{"compound": "Sr2CuGaO3S", "space_group": "P4/nmm, #129", "system": "O monovacancy, in the growth that favours it most", "method": "ML-r2SCAN with HSE06 band edges", "remark": "further charges may be stable", "formation energy (E_F = E_g/2) [eV]": 2.8}
{"compound": "ZnAlAsSe", "space_group": "R3m, #160", "system": "Ni dopant on an Al site", "method": "an ML model of the study of a defect (r2SCAN, against HSE06's band edges)", "remark": "further charges may be stable", "defect formation enthalpy at mid-gap E_F under the growth conditions most favourable to the defect [eV]": 1.7}
{"compound": "Cu2CdSiTe3Se", "space_group": "Cm", "system": "Te on Se's site, in the growth that favours it most", "method": "ML-r2SCAN+rVV10 with HSE06 band edges", "remark": "further charges may be stable", "formation energy (E_F = E_g/2) [eV]": -0.1}
{"compound": "BaCO3", "space_group": "Pnma", "system": "interstitial Ta", "method": "an ML model of the study of a defect (r2SCAN, against HSE06's band edges)", "remark": "further charges may be stable", "defect formation enthalpy at mid-gap E_F under the growth conditions most favourable to the defect [eV]": 4.9}